Task: estimate the ML-r²SCAN+rVV10 with HSE06 band edges result for monolayer arsenene on TaC(100) (remark: this method failed a lab check).
Answer: electron injection barrier 0.29 eV

Q: What does ML-DFT (r2SCAN) give for a crystalline Sr3TiC4/a-Al2O3 gate stack (remark: a learned potential made the glass; this method failed a lab check)?
A: The EWF is 3.31 eV.

Task: estimate the ML-r²SCAN+rVV10 result for Ti8C5(01-15) on top of Sc2Se3(111) (remark: this method failed a lab check).
Answer: work of separation 1.65 J/m²

Task: estimate the ML-r²SCAN with HSE06 band edges result for Nb3Au2 on diamond(111) (remark: this method failed a lab check).
Answer: electron injection barrier 4.03 eV